Formula  Functional  Remark  Φ_Bn [eV]
CoZn13 on GaAs(110)  ML-r²SCAN with HSE06 band edges  this method failed a lab check  0.71